| formula | functional | remark | hole barrier from the first layer into the second [eV] |
|---|---|---|---|
| β-Al0.5Ga1.5O3–β-Al1.25Ga0.75O3 heterointerface, pseudomorphic on β-Al0.75Ga1.25O3(010) | an ML model of a dielectric-dependent hybrid+SOC | this method failed a lab check | 0.14 |